Estimated by a model fitted to DFT

[ML-DFT-HSE06] monoclinic ZrO2 [P21/c], Si on O's site next to interstitial F (remark: shallow levels aren't counted): (+1/0) thermodynamic transition level above the valence band edge = 3.21 eV
[ML-estimated DFT-HSE06] ferroelectric orthorhombic hafnia, interstitial vanadium atom complexed with C replacing O (remark: shallow levels aren't counted): (+1/0) thermodynamic transition level above the valence band edge = 3.45 eV
[ML-DFT-HSE06] alpha-Al2O3 [R-3c], vacancy of O next to interstitial Mn (remark: shallow levels aren't counted): (+1/0) thermodynamic transition level above the valence band edge = 5.78 eV
[estimated DFT-HSE06] quartz (silicon dioxide) [P3221, trigonal], Re_Si-P_Si (remark: shallow levels aren't counted): (0/-1) thermodynamic transition level above the valence band edge = 6.3 eV
[surrogate DFT-HSE06] β-gallium(III) oxide, Fe_Ga-C_O (remark: shallow levels aren't counted): (0/-1) thermodynamic transition level above the valence band edge = 3.59 eV
[ML-estimated DFT-HSE06] A-type lanthana, F_O-As_O (remark: shallow levels aren't counted): (0/-2) thermodynamic transition level above the valence band edge = 4.93 eV
[surrogate DFT-HSE06] wurtzite gallium(III) nitride, Be_i-Si_Ga (remark: shallow levels aren't counted): (+3/+1) thermodynamic transition level above the valence band edge = 2.81 eV
[ML-estimated DFT-HSE06] B1 magnesia, Cr_i-S_O (remark: shallow levels aren't counted): (+3/+2) thermodynamic transition level above the valence band edge = 1.8 eV
[estimated DFT-HSE06] diamond cubic silicon, Cr_i-P_Si (remark: shallow levels aren't counted): (+1/0) thermodynamic transition level above the valence band edge = 1.11 eV